Surrogate-model predictions

{"formula": "Fm-3m HfN(100)/Fm-3m Fe3Al(100)", "xc": "ML-r2SCAN+rVV10", "work per unit area to separate the interface into two free surfaces [J m⁻²]": 3.42}
{"formula": "Fm-3m LaTe(100)/P4/mmm CuAu(101)", "xc": "ML-r2SCAN+rVV10", "work per unit area to separate the interface into two free surfaces [J m⁻²]": 1.82}
{"formula": "Fm-3m ZrO2(111)/R-3m Bi2GeTe4(0001)", "xc": "ML-r2SCAN+rVV10", "work per unit area to separate the interface into two free surfaces [J m⁻²]": 0.33}
{"formula": "F-43m HoNiSb(110)/P-4m2 Si3Ge(112) [diamond structure (110)]", "xc": "ML-r2SCAN+rVV10", "work per unit area to separate the interface into two free surfaces [J m⁻²]": 2.14}
{"formula": "P-62m TaN(11-20)/Pm-3m NbRh3(111)", "xc": "ML-r2SCAN+rVV10", "work per unit area to separate the interface into two free surfaces [J m⁻²]": 3.11}
{"formula": "Pa-3 PdSb2(111)/P6_3/m Ca5P3O12F(0001)", "xc": "ML-r2SCAN+rVV10", "remark": "this method failed a lab check: work of separation", "work per unit area to separate the interface into two free surfaces [J m⁻²]": 0.73}
{"formula": "Cmcm La3TaO7(100)/Cmc2_1 K2Se3(010)", "xc": "ML-r2SCAN+rVV10", "work per unit area to separate the interface into two free surfaces [J m⁻²]": 1.26}
{"formula": "Fdd2 Y3Ge5(001)/Fd-3m HfMo2(100)", "xc": "ML-r2SCAN+rVV10", "work per unit area to separate the interface into two free surfaces [J m⁻²]": 3.67}
{"formula": "Mo(110) on Y2Si2O7(111) (thortveitite structure)", "xc": "ML-r2SCAN+rVV10", "remark": "this method failed a lab check: a work of adhesion's change between two substrates", "reversible work per unit area to separate the interface into two free surfaces [J m⁻²]": 1.23}
{"formula": "Ama2 Sr2SnS4(100)/P4/nmm AgLaOS(102)", "xc": "ML-r2SCAN+rVV10", "work per unit area to separate the interface into two free surfaces [J m⁻²]": 0.74}
{"formula": "I4/mcm Ni2B(101)/P4_2/mnm RuO2(110)", "xc": "ML-r2SCAN+rVV10", "work per unit area to separate the interface into two free surfaces [J m⁻²]": 2.57}
{"formula": "P6_3mc Ru7B3(10-10)/R-3c GaF3(10-14)", "xc": "ML-r2SCAN+rVV10", "remark": "this method failed a lab check: work of separation", "work per unit area to separate the interface into two free surfaces [J m⁻²]": 1.2}
{"formula": "P6_3/mmc Be(10-11)/Im-3m Ta(110)", "xc": "ML-r2SCAN+rVV10", "work per unit area to separate the interface into two free surfaces [J m⁻²]": 4.27}
{"formula": "Pm-3m CuAu3(110)/R-3m CdCl2(0001)", "xc": "ML-r2SCAN+rVV10", "remark": "this method failed a lab check: work of separation", "work per unit area to separate the interface into two free surfaces [J m⁻²]": 0.39}
{"formula": "P6_3/mmc Mg(0001)/I4/mmm ZrH2(101)", "xc": "ML-r2SCAN+rVV10", "work per unit area to separate the interface into two free surfaces [J m⁻²]": 1.61}
{"formula": "P4_2/nmc Zn3P2(001)/P2_1/c NdS2(100)", "xc": "ML-r2SCAN+rVV10", "work per unit area to separate the interface into two free surfaces [J m⁻²]": 0.88}